Machine-learning estimates

Compound  Symmetry  Case  Functional  Remark  Result
Ti7Al6  R-3m  -  ML-DFT-r2SCAN  -  plasma frequency 2.1 eV
K7LiTe  P-6m2, No. 187  -  ML-DFT-HSE06  -  predicted band gap 0.0 eV
(001) Br2Xe surface  Pmma, No. 51  -  ML-r2SCAN+D4  -  IP 6.7 eV
Ag3Ba6Bi  P21/m, No. 11  neutral Ba vacancy (V_{Ba}), μ_Ba at the Ba-rich limit  ML-DFT-r2SCAN  -  E_f 1.0 eV
BiK3Se3  P213, No. 198  -  ML-r2SCAN+rVV10  -  r2SCAN-BTE orientationally averaged lattice thermal conductivity at room temperature in the isotopically pure limit 0.4 W m⁻¹ K⁻¹
P4/mbm Nb3B2(100) on F-43m GaN(100)  -  -  ML-r2SCAN+rVV10 with HSE06 band edges  this method failed a lab check  Schottky barrier Φn 0.9 eV
junction between β-AlGaO3 and β-(AlxGa1−x)2O3 (x = 0.375), pseudomorphic on β-Al0.25Ga1.75O3(010)  -  -  an ML model of a dielectric-dependent hybrid+SOC  this method failed a lab check  CBO (β-Al0.75Ga1.25O3 − β-AlGaO3) -0.3 eV
O8ThW2  P-3m1, No. 164  -  ML-DFT-r2SCAN  -  r2SCAN high-frequency relative permittivity 3.3
Ag4Ni3  I4/mmm, No. 139  -  ML-DFT-r2SCAN  -  formation energy per atom 0.2 eV atom⁻¹
amorphous SiO2/HfO2 with a mixed-oxide dipole layer (50% Ga, 50% Y, 3.6×10¹⁴ cations/cm²)  -  -  ML-DFT-r2SCAN  a learned potential made the glass; this method failed a lab check; the HfO2 is largely crystalline  ΔVt -0.17 V
hexagonal V2AlC(0001) deposited on monoclinic MgGeO3(010)  -  -  ML-r2SCAN+rVV10 with HSE06 band edges  this method failed a lab check  Schottky barrier Φn 0.5 eV
Zn2GaO3F  P21  -  ML-DFT-r2SCAN  -  electron effective mass 0.3 m_e
orthorhombic NiSi(011) on an orthorhombic MoP2(111) substrate  -  -  ML-r2SCAN+rVV10  this method failed a lab check  work of separation per unit area 2.5 J/m^2
crystalline V3MnN4 on a-ZrO2, interfacial oxygen 4.5 nm⁻²  -  -  ML-DFT-r2SCAN  a learned potential made the glass; this method failed a lab check  EWF 5.0 eV
Cu2GeS2Te2Zn  C2, No. 5  T = 300 K  ML-DFT-r2SCAN  -  isotopically pure lattice thermal conductivity 7 W m⁻¹ K⁻¹
Hf2PdTi  P4/mmm, No. 123  -  ML-DFT-r2SCAN  -  plasma frequency 3.2 eV